Estimated by a model fitted to DFT

According to ML-predicted HSE06, a Ge atom occupying a Ga lattice site next to a Ta atom occupying a Ga lattice site in GaN has a binding energy of the complex (EF at the VBM, energy cost of separating the pair) of -0.88 eV.
According to surrogate HSE06, a Bi substitutional next to a Te substitutional in diamond (C) (remark: shallow levels aren't counted) has a (+1/0) thermodynamic transition level above the valence band edge of 3.61 eV.
At the surrogate HSE06 level, a Cu atom occupying a Zn lattice site next to an interstitial Fe atom in OZn shows a binding energy of the complex (Cu(Zn) (q = 0) + Fe(i) (q = +2) ⇌ (Cu(Zn)-Fe(i)) (q = +2), energy cost of separating the pair) of 0.57 eV.
At the ML-predicted HSE06 level, an In atom occupying a Zr lattice site next to a W atom occupying a Zr lattice site in monoclinic O2Zr (space group P21/c) shows a binding energy of the complex (In(Zr) (q = -1) + W(Zr) (q = 0) ⇌ (In(Zr)-W(Zr)) (q = -1), energy cost of separating the pair) of 0.11 eV.
At the ML-estimated HSE06 level, a Sb atom occupying an Al lattice site next to an Y atom occupying an Al lattice site in θ-Al2O3 (space group C2/m) shows a binding energy of the complex (neutral defects, energy cost of separating the pair) of 0.19 eV.
According to surrogate HSE06, a Mg atom occupying a Ga lattice site next to an interstitial Fe atom in β-Ga2O3 (remark: shallow levels aren't counted) has a (0/-1) thermodynamic transition level below the conduction band edge of 0.03 eV.
According to surrogate HSE06, a B atom occupying a Zr lattice site next to a Ti atom occupying a Hf lattice site in HfO4Zr (space group Pc) (ordered alloy) has a binding energy of the complex (B(Zr) (q = -1) + Ti(Hf) (q = -2) ⇌ (B(Zr)-Ti(Hf)) (q = -3), energy cost of separating the pair) of 0.11 eV.
According to ML-HSE06, a Ca atom occupying a Hf lattice site next to a Na atom occupying a Hf lattice site in monoclinic HfO2 (remark: shallow levels aren't counted) has a (-1/-3) thermodynamic transition level above the valence band edge of 1.55 eV.